Surrogate-model predictions

- monoclinic ZrO2 (No. 14), complex formed by Zn on the Zr site and Ti on the Zr site: ML-HSE06 binding energy for neutral pair from neutral constituents (energy cost of separating the pair) 0.35 eV
- corundum (Al2O3), complex formed by Ti on the Al site and Cd on the Al site: surrogate HSE06 binding energy for Cd_Al^{0} + Ti_Al^{+} -> (Cd_Al–Ti_Al)^{+} (energy cost of separating the pair) 0.22 eV
- β-Ga2O3, complex formed by Mo on the Ga site and Mo on the Ga site: ML-estimated HSE06 binding energy for Mo_Ga^{+} + Mo_Ga^{+} -> (Mo_Ga–Mo_Ga)^{2+} (energy cost of separating the pair) -0.3 eV
- w-AlN, complex formed by W on the Al site and As on the N site: estimated HSE06 binding energy for As_N^{0} + W_Al^{-} -> (As_N–W_Al)^{-} (energy cost of separating the pair) 1.11 eV